Estimates, from a fitted model

Columns: ML-estimated characteristic Debye temperature [K]; ML-estimated T_m [kelvins]; ML-estimated formation enthalpy [eV atom⁻¹]; ML-estimated volume per atom [Å³]
SP₅ 266 688 -0.11 21.5
HfAg₄Se₄ 152 1103 -0.55 23.9
VCrCHf 425 2157 -0.47 12.82
K0.05Rb0.95Ca2Ta3O10 395 1921 -3.1 14.09
Fe₀.₁Rh₁.₉ 470 1961 0.01 13.77
AlFeCu₂ 371 1238 -0.13 12.45
TiRhPb (space group P-62m) 227 1329 -0.44 18.42
Nb0.82Mo0.18C2 801 2691 -0.29 9.87
RbAg₄S₃ (space group P4/mmm) 171 1004 -0.40 22.3
PrIr₂Ge₂ 272 2032 -0.8 17.94
EuPt₂O₂ 245 1807 -1.6 14.77
Nb₂MnTi 325 1819 -0.07 16.15
LiP(SiO3)2 520 1035 -2.8 11.96
Ir₀.₆₆Ru₁.₃₄CrGa 386 1753 -0.26 13.53
NaPd 242 981 -0.16 18.25
FeRhO₃ 498 1625 -1.3 10.18